# Machine-learning estimates for real and hypothetical materials

MgNi15Sr4 (space group No. 123) by ML-DFT (r2SCAN) -> Drude plasma energy ħΩ_p 2.84 eV